{"compound": "rubidium chromium tin oxide (RbCrSnO4)", "space_group": "Pm, No. 6", "method": "ML-r²SCAN+U and PBEsol+U", "electronic dielectric constant": 3.8}
{"compound": "CdSi2Ag4HgTe6Se2", "space_group": "P-1, No. 2", "method": "ML-r²SCAN", "electronic dielectric permittivity εel (r2SCAN meta-GGA)": 9}
{"compound": "Cs2BaSe2", "space_group": "Cmcm", "method": "ML-r²SCAN", "electronic dielectric permittivity εel (r2SCAN meta-GGA)": 3.7}
{"compound": "Cu6Si2Te4Mo3Se12", "space_group": "I-42m, No. 121", "method": "ML-r²SCAN", "electronic dielectric permittivity εel (r2SCAN meta-GGA)": 9}
{"compound": "In2CuAsO4", "space_group": "P1", "method": "ML-r²SCAN", "electronic dielectric permittivity εel (r2SCAN meta-GGA)": 6.2}
{"compound": "Co2Cu2SbH9F5", "space_group": "P2/c, No. 13", "method": "ML-HSE06", "electronic dielectric constant": 3.4}
{"compound": "rubidium hafnium oxide (Rb4Hf5O12)", "space_group": "Pma2, No. 28", "method": "ML-HSE06", "electronic dielectric constant": 3.4}
{"compound": "Hg3SbI3", "space_group": "I4132, No. 214", "method": "ML-r²SCAN", "electronic dielectric permittivity εel (r2SCAN meta-GGA)": 7.4}
{"compound": "Mg2CdZnSi3As6S", "space_group": "P-1, No. 2", "method": "ML-r²SCANh", "electronic dielectric constant": 8}
{"compound": "magnesium mercury zinc oxide (Mg7HgZn4O12)", "space_group": "P3m1, No. 156", "method": "ML-HSE06", "electronic dielectric constant": 3.8}
{"compound": "Dion–Jacobson layered perovskite rubidium calcium tantalate", "method": "ML-HSE06", "electronic dielectric constant": 3.6}
{"compound": "scandium indium selenide (ScInSe2)", "space_group": "R-3m, No. 166", "method": "ML-HSE06", "electronic dielectric constant": 10}
{"compound": "neodymium gallium telluride (NdGaTe2)", "space_group": "P21/m, No. 11", "method": "ML-r²SCAN", "electronic dielectric permittivity εel (r2SCAN meta-GGA)": 15}
{"compound": "RaZrSeO6", "space_group": "P312", "method": "ML-PBE0", "electronic dielectric constant": 3.3}
{"compound": "gadolinium cuprate (Gd2CuO4)", "space_group": "I4/mmm, No. 139", "method": "ML-HSE06", "electronic dielectric constant": 4.8}
{"compound": "Li3Al(BO3)2", "space_group": "P-1, No. 2", "method": "ML-HSE06", "electronic dielectric constant": 2.5}